Machine-learning estimates, not calculations

When the P4₁2₁2 Ti₅Si₄(100)/P3m1 CuScS₂(112̄0) interface is calculated with ML-predicted r²SCAN+rVV10 (remark: this method failed a lab check: work of separation), the interface separation energy is 2.07 J m⁻².
When the Im3̄ iridium triarsenide (110)/Pm3̄m rubidium calcium fluoride (110) interface is calculated with ML-predicted r²SCAN+rVV10, the interface separation energy is 0.61 J m⁻².
We ran ML-predicted r²SCAN+rVV10 on the P6/mmm ytterbium disilicide (112̄1)/Pmmn Cu₃Sn(001) interface and found that its interface separation energy is 1.78 J m⁻².
When the Im3̄m tantalum(110)/R3̄m Bi₃Se₄(0001) interface is calculated with ML-predicted r²SCAN+rVV10, the interface separation energy is 3.32 J m⁻².
When the Pca2₁ zirconia(100)/Pmc2₁ AlGaN₂(010) [wurtzite (10-10)] interface is calculated with ML-predicted r²SCAN+rVV10, the interface separation energy is 1.69 J m⁻².
When the P6₃/mmc Ta₄AlC₃(0001)/Fm3̄m neodymium monotelluride (100) interface is calculated with ML-predicted r²SCAN+rVV10, the interface separation energy is 2 J m⁻².
We ran ML-predicted r²SCAN+rVV10 on I4/mmm TaNi2(112) on I-42m V3S(110) and found that its interface separation energy is 4.13 J m⁻².
When the P4/mmm CuAu(001)/P4̄2m AgIn₅Se₈(001) interface is calculated with ML-predicted r²SCAN+rVV10 (remark: this method failed a lab check: work of separation), the interface separation energy is 1.39 J m⁻².
We ran ML-predicted r²SCAN+rVV10 on the Pm3̄n niobium-tin(100)/R3̄m Bi₃Se₄(0001) interface and found that its interface separation energy is 2.66 J m⁻².
We ran ML-predicted r²SCAN+rVV10 on P42/nmc HfO2(100) on Cmcm InI(010) and found that its interface separation energy is 0.58 J m⁻².
When the Im3̄m tungsten(111)/P6₃/mmc carbon(0001) interface is calculated with ML-predicted r²SCAN+rVV10, the interface separation energy is 0.99 J m⁻².
We ran ML-predicted r²SCAN+rVV10 on the P3̄m1 dititanium oxide (101̄0)/Pm3̄m ruthenium aluminide (100) interface and found that its interface separation energy is 6.82 J m⁻².
We ran ML-predicted r²SCAN+rVV10 on P6/mmm NbAu2(11-20) on Fm-3m Li2Te(111) (remark: this method failed a lab check: work of separation) and found that its interface separation energy is 1.06 J m⁻².
We ran ML-predicted r²SCAN+rVV10 on the P3̄m1 hafnium ditelluride (0001)/P6/mmm magnesium diboride (0001) interface and found that its interface separation energy is 0.59 J m⁻².
We ran ML-predicted r²SCAN+rVV10 on C2/m TaAs2(10-1) on Pm-3m TbZn(100) and found that its interface separation energy is 3.08 J m⁻².
When the P6₃/mmc thulium(0001)/Imma BaAg₂(121) interface is calculated with ML-predicted r²SCAN+rVV10, the interface separation energy is 1.8 J m⁻².
We ran ML-predicted r²SCAN+rVV10 on the I4̄2d copper gallium diselenide (110)/F4̄3m lithium zinc phosphide (110) interface and found that its interface separation energy is 1.33 J m⁻².
When the Pnnm ruthenium diantimonide (110)/Fm3̄m lead telluride (100) interface is calculated with ML-predicted r²SCAN+rVV10, the interface separation energy is 0.53 J m⁻².
When the P6̄m2 molybdenum phosphide (101̄1)/Fddd titanium disilicide (001) interface is calculated with ML-predicted r²SCAN+rVV10, the interface separation energy is 3.97 J m⁻².
When the P6₃/mmc zinc(0001)/Pnma dinickel germanide (100) interface is calculated with ML-predicted r²SCAN+rVV10, the interface separation energy is 2.29 J m⁻².
We ran ML-predicted r²SCAN+rVV10 on I4/mcm Hf2Ge(112) on I4/mmm TiAl3(001) and found that its interface separation energy is 3.08 J m⁻².
When the Pm3̄m PrMg(110)/P3̄m1 hafnium ditelluride (0001) interface is calculated with ML-predicted r²SCAN+rVV10, the interface separation energy is 1.28 J m⁻².
We ran ML-predicted r²SCAN+rVV10 on a film of nickel(001) on hafnium oxide (001) (tetragonal zirconia type) (remark: this method failed a lab check: a work of adhesion's change between two substrates) and found that its work of interfacial separation per unit area is 1.63 J m⁻².
When the I4/mcm dinickel boride (211)/Fm3̄m barium sulfide (100) interface is calculated with ML-predicted r²SCAN+rVV10 (remark: this method failed a lab check: work of separation), the interface separation energy is 1.06 J m⁻².